Surrogate-model predictions

At the ML-r²SCAN+rVV10 level, β-Co (111) covered by monoclinic tantalum trisulfide (10-2) shows an interfacial work of separation of 1.8 J/m2.
At the ML-r²SCAN+rVV10 level, cubic calcium (100) covered by tetragonal dimolybdenum boride (101) shows an interfacial work of separation of 2.2 J/m2.
According to ML-r²SCAN+rVV10, I4122 CdAs2(100) on Pnma BaCu2S2(101) has an interfacial work of separation of 0.8 J/m2.
At the ML-r²SCAN+rVV10 level, strontium (111) on a magnesium fluoride (101) substrate (remark: this method failed a lab check: a work of adhesion's change between two substrates) shows an interfacial work of separation of 0.5 J/m2.
At the ML-r²SCAN+rVV10 level, tetragonal yttrium disilicide (101) covered by monoclinic Hf2Te (001) shows an interfacial work of separation of 1.3 J/m2.
At the ML-r²SCAN+rVV10 level, face-centered cubic silver (100) covered by antiperovskite Ti3AlC (110) shows an interfacial work of separation of 3.1 J/m2.
At the ML-r²SCAN+rVV10 level, tetragonal InGaP2 (112) [zincblende (110)] covered by hexagonal Mo2GaC (0001) (remark: this method failed a lab check: work of separation) shows an interfacial work of separation of 3.4 J/m2.
At the ML-r²SCAN+rVV10 level, tetragonal Ta3B2 (100) covered by tetragonal Mn2Au (110) shows an interfacial work of separation of 3.5 J/m2.